Crystal, Space group, Theory, Energy of the lowest-lying plasmon [eV]
tetragonal AlMg₄Pt₁₂Zn₃, P4̄m2, ML-r2SCAN, 17.4